Surrogate-model predictions for known or invented materials

CaLuAgTe₃ (R3m)
functional: ML-r²SCAN+rVV10
distance to the next valence band: 0.017 eV